Approximate values from a learned model for real and hypothetical materials (not calculations)

When the Ti-ended TiB<sub>2</sub>(0001)/Pt(001) interface is calculated with ML-r2SCAN+rVV10, the interfacial separation is 2.07 Å.
When the IrO<sub>2</sub>(100)/Ta(110) interface is calculated with ML-r2SCAN+rVV10, the interfacial separation is 1.23 Å.
When the CaO(110)/W(110) interface is calculated with ML-r2SCAN+rVV10, the interfacial separation is 2.30 Å.
When the B-ended AlB<sub>2</sub>(0001)/Ir(111) interface is calculated with ML-r2SCAN+rVV10, the interfacial separation is 1.89 Å.